formula & symmetry & system & theory & remark & result \\
\hline
amorphous SiTaTiO$_x$N$_y$ (Si:Ta:Ti = 83:14:3, O:N = 75:25) & - & - & ML-r²SCAN+rVV10 & a learned potential made the glass & density ρ 3.43 g/cm3 \\
amorphous Nb$_5$S$_{64}$Sb$_{19}$Se$_{12}$ & - & - & ML-r²SCAN+rVV10 & a learned potential made the glass & energy of formation -0.11 eV per atom \\
ZrNi3 on InGaP2(110) & - & - & ML-r²SCAN with HSE06 band edges & this method failed a lab check & n-SBH 0.75 eV \\
amorphous Ga$_{10}$Ge$_{45}$S$_{22}$Se$_{20}$Si$_3$ & - & - & ML-r²SCAN+D3 & a learned potential made the glass & ΔE$_f$ -0.18 eV per atom \\
monoclinic Zn$_4$AuPt & C2/m & - & ML-r²SCAN & - & unscreened plasma frequency 7.62 eV \\
Nb6C5 on CdSe(0001) & - & - & ML-r²SCAN with HSE06 band edges & this method failed a lab check & n-SBH -0.40 eV \\
orthorhombic HfAg$_2$F$_6$ & Fdd2 & - & ML-HSE06 & - & predicted band gap 4.19 eV \\
Mo3Si on ZnS(001) & - & - & ML-r²SCAN & - & interface energy E$_{int}$ 1.47 J/m2 \\
HfSiO$_4$/V$_3$Ba interface & - & - & ML-r²SCAN & a learned potential made the glass; this method failed a lab check & effective metal work function 3.63 eV \\
CoB2Pd4Pt15 & Fmmm & (110) surface & ML-r²SCAN & - & WF 5.36 eV \\
film of rhombohedral Ba$_3$W$_2$O$_9$ (01$\bar{1}$2) on tetragonal CuGaS$_2$ (103), lattice match 2 & - & - & ML-r²SCAN+rVV10 with HSE06 band edges & - & valence band discontinuity ΔE$_v$ (positive if higher in Ba$_3$W$_2$O$_9$) -2.83 eV \\
trigonal Sc$_2$K$_2$Sb$_2$O$_7$ & P$\bar{3}$m1 & - & ML-r²SCAN & - & effective mass of electrons 0.84 m_e \\
amorphous Ga$_{54}$Ge$_6$S$_9$Si$_{31}$ & - & - & ML-r²SCAN+rVV10 & a learned potential made the glass & density ρ 4.50 g/cm3 \\
Ba$_{0.5}$Ca$_{0.5}$Hf$_{0.25}$Sn$_{0.75}$O$_3$/SrSnO$_3$ on SrTiO$_3$(001) & - & - & an ML model of a dielectric-dependent hybrid + SOC & this method failed a lab check & valence band discontinuity ΔE$_v$ (positive if higher in Ba$_{0.5}$Ca$_{0.5}$Hf$_{0.25}$Sn$_{0.75}$O$_3$) 0.08 eV \\
monoclinic Cd$_3$Se$_2$S & Cc & - & ML-r²SCAN+rVV10 & without LO-TO splitting & maximum zone-center phonon frequency (no LO-TO splitting) 272 cm^-1 \\
VN (100) contact to 1L antimonene & - & - & ML-r²SCAN+rVV10 with HSE06 band edges & this method failed a lab check & n-SBH 0.44 eV \\